# Properties predicted by machine learning (not calculations)

Calculations on Zr4GaC2Ca (space group P-6m2, hexagonal) with ML-r2SCAN yield a free-carrier plasma frequency of 3.3 eV. Calculations on Y2Rh2Zn3 (space group C2/m, monoclinic) with ML-r2SCAN yield a free-carrier plasma frequency of 4.0 eV. With ML-r2SCAN, we obtain for Sb3NbCo4 (space group P4/mmm) a free-carrier plasma frequency of 3.1 eV. With ML-r2SCAN, we obtain for ScNiRu5Pt8Rh2 (space group Pbam) a free-carrier plasma frequency of 3.9 eV. With ML-r2SCAN, we obtain for Mn2NiIr9 (space group P4/mmm, tetragonal) a free-carrier plasma frequency of 4.5 eV. With ML-r2SCAN, from the Fermi surface, we obtain for Ca8Mn4Zn4C2N3 (space group Cmm2, orthorhombic) a ⟨ħω_p⟩ of 1.8 eV. With ML-r2SCAN, we obtain for Sc3Zn9Ga2TcAg3 (space group Pm, monoclinic) a free-carrier plasma frequency of 3.2 eV. Calculations on TiNiPd (space group C2/m, monoclinic) with ML-r2SCAN yield a free-carrier plasma frequency of 3.6 eV. With ML-r2SCAN, we obtain for LaPt2Al4P (space group P4/nmm, tetragonal) a free-carrier plasma frequency of 4.5 eV. With ML-r2SCAN, we obtain for SrScIr2Au2 (space group P2/m, monoclinic) a free-carrier plasma frequency of 3.4 eV. Calculations on Sc2PdGa8 (space group P4/mmm, tetragonal) with ML-r2SCAN yield a free-carrier plasma frequency of 5.3 eV. With ML-r2SCAN, we obtain for YHf12Zr3C2 (space group Pmn21, orthorhombic) a free-carrier plasma frequency of 1.9 eV.